Surrogate-model predictions

Calculations on Hf migration by the interstitial mechanism in ZnSe (F-43m) (zinc-blende, charge +2) with ML-estimated r2SCAN meta-GGA yield a migration barrier of 1.47 eV.

With ML-estimated HSE06 hybrid DFT, we obtain for Mo on Al's site next to interstitial F in rhombohedral LaAlO3 (R-3c) a binding energy of the complex (positive means attraction) for (Mo_Al-F_i)^- from Mo_Al^0 + F_i^- of 0.37 eV.

Calculations on diffusion of Cd-site W via Cd vacancies in zinc-blende CdTe (q=-3) with ML-r2SCAN meta-GGA yield a migration barrier of 1.49 eV.

With surrogate r2SCAN meta-GGA, we obtain for Au migration by the interstitial mechanism in HfO2 (Pca21) (polar orthorhombic, charge +1) a migration barrier of 1.2 eV.

With ML-predicted HSE06 hybrid DFT, we obtain for the complex formed by a C-on-As substitution and N in an interstitial position in CuAu-type In0.5Ga0.5As (ordered mixed crystal) a binding energy of the complex (positive means attraction) for neutral defects of 1.54 eV.

With estimated r2SCAN meta-GGA, we obtain for diffusion of Ge-site Sn via Ge vacancies in diamond-cubic Ge (q=-2) a migration barrier of 1.16 eV.

Calculations on the complex formed by a C-on-Ga substitution and Cr in an interstitial position in β-Ga2O3 with estimated HSE06 hybrid DFT (remark: shallow levels aren't counted) yield a (+/0) CTL above the VBM of 4.1 eV.

With surrogate HSE06 hybrid DFT, we obtain for the complex formed by a F-on-O substitution and Cu in an interstitial position in monoclinic ZrO2 (P2_1/c, No. 14) (remark: shallow levels aren't counted) a (−/2−) CTL above the VBM of 5.17 eV.

With surrogate HSE06 hybrid DFT, we obtain for Fe on Y's site next to interstitial H in cubic Y2O3 (Ia-3) a binding energy of the complex (positive means attraction) for (Fe_Y-H_i)^3+ from Fe_Y^2+ + H_i^+ of -0.27 eV.

With estimated r2SCAN meta-GGA, we obtain for interstitial Br (Br_i) diffusion in rutile GeO2 (q=+1) a migration barrier of 0.58 eV.

Calculations on the complex formed by a La-on-Al substitution and a Te-on-O substitution in sapphire (Al2O3) with estimated HSE06 hybrid DFT (remark: shallow levels aren't counted) yield a (4+/3+) CTL above the VBM of 0.78 eV.

With estimated HSE06 hybrid DFT, we obtain for the complex formed by an Al-on-Mo substitution and a Ta-on-Mo substitution in 2H-MoS2 (P6_3/mmc, No. 194) (remark: shallow levels aren't counted) a (−/2−) CTL above the VBM of 0.34 eV.

Calculations on the complex formed by a Bi-on-C substitution and a native C interstitial in 4H-SiC with ML-predicted HSE06 hybrid DFT (remark: shallow levels aren't counted) yield a (3+/2+) CTL above the VBM of 0.48 eV.

Calculations on Li on Si's site next to Lu on Si's site in alpha-quartz SiO2 (P3221) with ML-HSE06 hybrid DFT yield a binding energy of the complex (positive means attraction) for (Li_Si-Lu_Si)^- from Li_Si^0 + Lu_Si^- of 2.69 eV.

Calculations on the complex formed by a F-on-N substitution and Cu in an interstitial position in wurtzite GaN (P6_3mc, No. 186) with ML-predicted HSE06 hybrid DFT (remark: shallow levels aren't counted) yield a (+/−) CTL above the VBM of 3.17 eV.

Calculations on the complex formed by a Mg substitutional and a Sc substitutional in cubic diamond (C) with ML-HSE06 hybrid DFT (remark: shallow levels aren't counted) yield a (2+/+) CTL below the CBM of 4.87 eV.

Calculations on the complex formed by a Na-on-Si substitution and an Y-on-Si substitution in beta-Si3N4 with ML-HSE06 hybrid DFT (remark: shallow levels aren't counted) yield a (−/2−) CTL above the VBM of 1.61 eV.

Calculations on the complex formed by a Be-on-Ga substitution and a Sn-on-In substitution in InGaZnO4 (P2/m, No. 10) (ordered mixed crystal) with ML-HSE06 hybrid DFT yield a binding energy of the complex (positive means attraction) for (Be_Ga-Sn_In)^0 from Be_Ga^- + Sn_In^+ of 0.32 eV.

With estimated HSE06 hybrid DFT, we obtain for the complex formed by a C-on-La substitution and a C-on-La substitution in A-La2O3 a binding energy of the complex (positive means attraction) for Fermi level in the middle of the gap of 1.2 eV.

With ML-predicted HSE06 hybrid DFT, we obtain for the complex formed by a C-on-O substitution and Ni in an interstitial position in wurtzite ZnO (P6_3mc, No. 186) a binding energy of the complex (positive means attraction) for (C_O-Ni_i)^0 from C_O^- + Ni_i^+ of 1.53 eV.

Calculations on F on O's site next to P on O's site in HfZrO4 (Pc) (an ordered alloy) with ML-estimated HSE06 hybrid DFT (remark: shallow levels aren't counted) yield a (8+/6+) CTL above the VBM of 1.09 eV.

Calculations on Br on O's site next to Nb on Ti's site in anatase TiO2 (I41/amd) with ML-predicted HSE06 hybrid DFT yield a binding energy of the complex (positive means attraction) for neutral defects of -0.28 eV.

Calculations on interstitial C next to interstitial Na in bixbyite In2O3 (Ia-3) with ML-estimated HSE06 hybrid DFT (remark: shallow levels aren't counted) yield a (3+/+) CTL above the VBM of 2.01 eV.

With ML-estimated HSE06 hybrid DFT, we obtain for Sn on Si's site next to Ti on Si's site in diamond cubic Si (Fd-3m) a binding energy of the complex (positive means attraction) for (Sn_Si-Ti_Si)^0 from Sn_Si^0 + Ti_Si^0 of 0.08 eV.

With ML-r2SCAN meta-GGA, we obtain for interstitial S (S_i) diffusion in ordered zinc-blende Si0.5Ge0.5 (q=+2) a migration barrier of 1.38 eV.

Calculations on the complex formed by a Cu-on-Ga substitution and Co in an interstitial position in ZB GaAs with ML-predicted HSE06 hybrid DFT yield a binding energy of the complex (positive means attraction) for (Cu_Ga-Co_i)^0 from Cu_Ga^- + Co_i^+ of 0.63 eV.

Calculations on interstitial Ge (Ge_i) diffusion in wurtzite AlN (q=-2) with surrogate r2SCAN meta-GGA yield a migration barrier of 1.59 eV.

Calculations on B on Si's site next to Cd on Hf's site in HfSiO4 (I41/amd) with estimated HSE06 hybrid DFT (remark: shallow levels aren't counted) yield a (−/2−) CTL below the CBM of 5.39 eV.

Calculations on the complex formed by a Cl-on-O substitution and an In-on-Sr substitution in tetragonal SrTiO3 (I4/mcm, No. 140) with ML-predicted HSE06 hybrid DFT yield a binding energy of the complex (positive means attraction) for neutral defects of 0.13 eV.

With surrogate HSE06 hybrid DFT, we obtain for the complex formed by a Cd-on-In substitution and Na in an interstitial position in zinc-blende InP (F-43m, No. 216) a binding energy of the complex (positive means attraction) for (Cd_In-Na_i)^0 from Cd_In^- + Na_i^+ of 0.43 eV.

Calculations on diffusion of Zr-site Cd via Zr vacancies in rock-salt ZrN with ML-estimated r2SCAN meta-GGA yield a migration barrier of 3.48 eV.